Machine-learning estimates, not calculations

| crystal | symmetry | case | theory | result |
|---|---|---|---|---|
| α-quartz SiO2 | - | Be dopant on a Si site adjacent to a Ge dopant on a Si site | ML-estimated HSE06 | binding energy Eb ((Be_{Si}-Ge_{Si})^{-1} formed from Be_{Si}^{-1} + Ge_{Si}^{0}, > 0 is attractive) 0.15 eV |
| beta-Si3N4 | P63/m | Hf on Si's site next to Li on Si's site | ML-estimated HSE06 | binding energy Eb (neutral pair from neutral constituents, > 0 is attractive) 0.71 eV |
| rhombohedral AlLaO3 | - | interstitial Cu adjacent to interstitial H | ML-estimated HSE06 | binding energy Eb (neutral pair from neutral constituents, > 0 is attractive) 2.63 eV |
| GaN | - | Ta dopant on a Ga site adjacent to interstitial K | estimated HSE06 | binding energy Eb ((Ta_{Ga}-K_{i})^{+3} formed from Ta_{Ga}^{+2} + K_{i}^{+1}, > 0 is attractive) -0.79 eV |
| monoclinic HfO2 | P21/c | Al on Hf's site next to Sr on Hf's site | estimated HSE06 | binding energy Eb (neutral pair from neutral constituents, > 0 is attractive) 1.73 eV |
| bixbyite In2O3 | - | Mg dopant on an In site adjacent to interstitial Fe | estimated HSE06 | binding energy Eb (neutral pair from neutral constituents, > 0 is attractive) 2.61 eV |
| zircon-type HfSiO4 | - | Mg dopant on a Si site adjacent to interstitial H | ML-estimated HSE06 | binding energy Eb ((Mg_{Si}-H_{i})^{+1} formed from Mg_{Si}^{0} + H_{i}^{+1}, > 0 is attractive) 1.03 eV |
| beta-Ga2O3 | - | Fe dopant on a Ga site adjacent to a Ti dopant on a Ga site | estimated HSE06 | binding energy Eb (neutral pair from neutral constituents, > 0 is attractive) 0.29 eV |
| c-BN | - | Nb dopant on a B site adjacent to a S dopant on a N site | estimated HSE06 | binding energy Eb ((Nb_{B}-S_{N})^{+2} formed from Nb_{B}^{+1} + S_{N}^{+1}, > 0 is attractive) -0.75 eV |
| cuprite Cu2O | - | Ga dopant on an O site adjacent to interstitial K | surrogate HSE06 | binding energy Eb ((Ga_{O}-K_{i})^{0} formed from Ga_{O}^{-1} + K_{i}^{+1}, > 0 is attractive) 0.81 eV |
| GaAs | - | Si dopant on an As site adjacent to interstitial K | ML-estimated HSE06 | binding energy Eb (neutral pair from neutral constituents, > 0 is attractive) 1.74 eV |
| rutile GeO2 | - | La dopant on a Ge site adjacent to interstitial K | ML-HSE06 | binding energy Eb ((La_{Ge}-K_{i})^{+1} formed from La_{Ge}^{0} + K_{i}^{+1}, > 0 is attractive) 0.38 eV |
| m-ZrO2 | - | Sn dopant on a Zr site adjacent to interstitial N | surrogate HSE06 | binding energy Eb (neutral pair from neutral constituents, > 0 is attractive) 0.21 eV |
| 2H-WSe2 | - | Ga dopant on a Se site adjacent to the W vacancy | estimated HSE06 | binding energy Eb (n-type limit, EF = Ec, > 0 is attractive) 0.41 eV |
| tetragonal TiSrO3 | - | Cu dopant on a Ti site adjacent to a Mg dopant on a Sr site | ML-HSE06 | binding energy Eb ((Cu_{Ti}-Mg_{Sr})^{-2} formed from Cu_{Ti}^{-2} + Mg_{Sr}^{0}, > 0 is attractive) 0.1 eV |
| 4H-SiC | P63mc | interstitial H adjacent to interstitial Mn | ML-HSE06 | binding energy Eb ((H_{i}-Mn_{i})^{-1} formed from H_{i}^{-1} + Mn_{i}^{0}, > 0 is attractive) 0.74 eV |
| ZnO | - | F dopant on an O site adjacent to a Nb dopant on a Zn site | ML-estimated HSE06 | binding energy Eb ((F_{O}-Nb_{Zn})^{+4} formed from F_{O}^{+1} + Nb_{Zn}^{+3}, > 0 is attractive) -1.52 eV |
| Si | - | substitutional Pd impurity adjacent to a substitutional Zn impurity | ML-HSE06 | binding energy Eb ((Pd_{Si}-Zn_{Si})^{0} formed from Pd_{Si}^{+1} + Zn_{Si}^{-1}, > 0 is attractive) 1.93 eV |
| AlN | - | Be dopant on an Al site adjacent to an In dopant on an Al site | estimated HSE06 | binding energy Eb (EF = Ev + Eg/2, > 0 is attractive) 0.08 eV |
| ZnGaInO4 | P2/m | Ge dopant on a Zn site adjacent to a N dopant on an O site, ordered alloy | surrogate HSE06 | binding energy Eb (neutral pair from neutral constituents, > 0 is attractive) 2.22 eV |
| sapphire (Al2O3) | - | O vacancy adjacent to interstitial Cu | estimated HSE06 | binding energy Eb ((V_{O}-Cu_{i})^{+4} formed from V_{O}^{+2} + Cu_{i}^{+2}, > 0 is attractive) -1.04 eV |
| InP | - | interstitial H adjacent to interstitial O | surrogate HSE06 | binding energy Eb ((H_{i}-O_{i})^{+1} formed from H_{i}^{+1} + O_{i}^{0}, > 0 is attractive) 0.43 eV |
| CdTe | - | Nb dopant on a Cd site adjacent to interstitial Ni | ML-HSE06 | binding energy Eb (EF = Ev + Eg/2, > 0 is attractive) 0.13 eV |
| sphalerite (ZnS) | - | C dopant on a Zn site adjacent to the Zn vacancy | surrogate HSE06 | binding energy Eb (n-type limit, EF = Ec, > 0 is attractive) -0.59 eV |
| ordered Hf0.5Zr0.5O2 | Pc | Sr dopant on a Hf site adjacent to a native O interstitial, ordered alloy | ML-HSE06 | binding energy Eb ((Sr_{Hf}-O_{i})^{-4} formed from Sr_{Hf}^{-2} + O_{i}^{-2}, > 0 is attractive) 0.18 eV |
| cubic CaF2 | - | Li dopant on a Ca site adjacent to interstitial Mn | ML-predicted HSE06 | binding energy Eb (neutral pair from neutral constituents, > 0 is attractive) 6.13 eV |
| Ge | - | substitutional N impurity adjacent to interstitial Li | estimated HSE06 | binding energy Eb ((N_{Ge}-Li_{i})^{0} formed from N_{Ge}^{-1} + Li_{i}^{+1}, > 0 is attractive) 0.98 eV |
| cubic Sc2O3 | Ia-3 | Ca dopant on a Sc site adjacent to a Zr dopant on a Sc site | estimated HSE06 | binding energy Eb (n-type limit, EF = Ec, > 0 is attractive) -0.11 eV |